{"formula": "monolayer SnSe on Re(0001)", "xc": "ML-r2SCAN+rVV10 with HSE06 band edges", "remark": "this method failed a lab check", "electron barrier [eV]": 0.7}
{"formula": "single-layer GeS in contact with PdTe2", "xc": "ML-r2SCAN+rVV10 with HSE06 band edges", "remark": "this method failed a lab check", "electron barrier [eV]": 1.4}